Machine-learning estimates, not calculations

Q: What does surrogate HSE06 give for a Zr_Si substitution beside Be substituting for Si in 3C-SiC?
A: The association energy for Be_Si(0) + Zr_Si(0) → Be_Si–Zr_Si(0) is 0.3 eV.

Task: estimate the ML-HSE06 result for migration of interstitial Sn in TiO2 in I41/amd (anatase, charge 0).
Answer: migration barrier 1.03 eV